Machine-learning estimates, not calculations

| formula | space group | case | theory | remark | E(0/-1) − E_VBM [eV] |
|---|---|---|---|---|---|
| monoclinic HfO2 | P21/c | interstitial F next to interstitial Ni | ML-HSE06 | shallow levels aren't counted | 3.51 |